Surrogate-model predictions for known or invented materials (not first-principles results):

[an ML model of the study of adsorption in HSE06+D4 (starting from r2SCAN+rVV10's structures)] (110)-oriented tetragonal AgAt4Ga surface [I-4, No. 82]: adsorption energy ΔE_S calculated with HSE06+D4 = 0.58 eV
[an ML model of the study of adsorption in HSE06+D4 (starting from r2SCAN's structures)] (111)-oriented cubic InLa3O6 surface [Ia-3, No. 206]: adsorption energy ΔE_F calculated with HSE06+D4 = 0.37 eV
[ML-RPBE] (114)-oriented tetragonal AgAu2SrZn surface [I-4m2, No. 119]: DFT (RPBE) adsorption energy for H* = 0.10 eV
[ML-RPBE] (100)-oriented monoclinic Mn3Pt2 surface [C2/m, No. 12]: DFT (RPBE) adsorption energy for H* = -0.31 eV
[an ML model of the study of adsorption in HSE06+D4 (starting from r2SCAN's structures)] (110)-oriented tetragonal GeMo3 surface [P4_2/n, No. 86]: adsorption energy ΔE_N calculated with HSE06+D4 = -1.16 eV
[ML-RPBE] (10-13)-oriented hexagonal BiPd2S surface [P-6m2, No. 187]: RPBE adsorption energy of CO = -0.76 eV
[ML-RPBE] (100)-oriented cubic Ir2Mg surface [Fd-3m, No. 227]: DFT (RPBE) adsorption energy for O* = -0.17 eV
[an ML model of the study of adsorption in HSE06 (starting from r2SCAN+rVV10's structures)] (110)-oriented cubic RuSbTa surface [F-43m, No. 216]: hydrogen adsorption energy calculated with the HSE06 hybrid functional = -0.82 eV
[ML-RPBE] (001)-oriented monoclinic Ir3Pd13Sb16 surface [P2/m, No. 10]: DFT (RPBE) adsorption energy for H* = -0.06 eV
[ML-RPBE] Ta14V [P42/mnm], (101) surface: DFT (RPBE) adsorption energy for S* = -3.26 eV
[ML-RPBE] (100)-oriented orthorhombic Ca4Ga5PdZn4 surface [Cmmm, No. 65]: DFT (RPBE) adsorption energy for H* = -0.32 eV
[ML-DFT-r2SCAN] Zr6CoC8 [P-1], (212) surface: DFT-r2SCAN adsorption energy of atomic hydrogen = -0.97 eV
[an ML model of the study of adsorption in HSE06+D4 (starting from r2SCAN+rVV10's structures)] (100)-oriented cubic Ir3Pd surface [Fm-3m, No. 225]: adsorption energy ΔE_H calculated with HSE06+D4 = -0.86 eV
[an ML model of the study of adsorption in HSE06+D4 (starting from r2SCAN's structures)] (041)-oriented monoclinic Ca10O16Ra3Zn3 surface [C2, No. 5]: adsorption energy ΔE_F calculated with HSE06+D4 = 0.06 eV
[an ML model of the study of adsorption in HSE06 (starting from r2SCAN's structures)] CaPd12Sn3 [P4/mmm], (110) surface: sulfur adsorption energy calculated with the HSE06 hybrid functional = -1.83 eV
[ML-DFT-r2SCAN] (100)-oriented orthorhombic CoPZr surface [Pnma, No. 62]: r2SCAN-calculated adsorption energy E_ads for CH3 = -0.29 eV
[ML-RPBE] (001)-oriented tetragonal LaMnS surface [P4/nmm, No. 129]: DFT (RPBE) adsorption energy for Cl* = -2.11 eV
[ML-DFT-r2SCAN] Al6Mg6ZnPt11Sn12 [Pm], (101) surface: DFT-r2SCAN adsorption energy of atomic sulfur = -1.34 eV
[an ML model of the study of adsorption in HSE06+D4 (starting from r2SCAN's structures)] Y4BTe3 [Cmmm], (110) surface: adsorption energy ΔE_H calculated with HSE06+D4 = -1.06 eV
[ML-DFT-r2SCAN] (01-18)-oriented rhombohedral Ga3Ir4Mn surface [R-3m, No. 166]: DFT-r2SCAN adsorption energy of atomic hydrogen = -0.83 eV
[ML-RPBE] (101)-oriented tetragonal LaPd surface [P4/mmm, No. 123]: DFT (RPBE) adsorption energy for O* = -2.18 eV
[ML-RPBE] LiZr3N4 [Pmmn], (010) surface: DFT (RPBE) adsorption energy for H* = -0.11 eV
[an ML model of the study of adsorption in HSE06+D4 (starting from r2SCAN's structures)] (0001)-oriented trigonal NbTe4W surface [P-3m1, No. 164]: adsorption energy ΔE_S calculated with HSE06+D4 = 0.96 eV
[ML-RPBE] Ni3Cu7 [Fdd2], (120) surface: RPBE adsorption energy of CO = -1.59 eV
[an ML model of the study of adsorption in HSE06+D4 (starting from r2SCAN's structures)] tetragonal hafnium dioxide (HfO2) [P4_2/mnm, No. 136], (110) surface plane: OH adsorption energy (HSE06+D4) = 1.42 eV
[an ML model of the study of adsorption in HSE06 (starting from r2SCAN's structures)] (10-1)-oriented monoclinic Be4CaS5 surface [C2, No. 5]: fluorine adsorption energy calculated with the HSE06 hybrid functional = 0.32 eV
[an ML model of the study of adsorption in HSE06 (starting from r2SCAN's structures)] (110)-oriented cubic Ga8PtSc3 surface [Pm-3m, No. 221]: ΔE_ads(CO) at the HSE06 level = -1.30 eV
[an ML model of the study of adsorption in HSE06 (starting from r2SCAN's structures)] (201)-oriented orthorhombic CrFeSi surface [Cmmm, No. 65]: hydrogen adsorption energy calculated with the HSE06 hybrid functional = -0.90 eV
[ML-RPBE] Cu2FeAl [Fm-3m], (110) surface: RPBE adsorption energy of CO = -1.33 eV
[ML-DFT-r2SCAN] CaAu2Sb [Fm-3m], (331) surface: DFT-r2SCAN adsorption energy of atomic sulfur = -1.18 eV
[ML-RPBE] orthorhombic nickel monoselenide (NiSe) [Imm2, No. 44], (103) surface plane: RPBE adsorption energy of OH = 0.88 eV
[an ML model of the study of adsorption in HSE06+D4 (starting from r2SCAN+rVV10's structures)] Sm3TaC4 [C2/m], (31-1) surface: CO adsorption energy (HSE06+D4) = -2.03 eV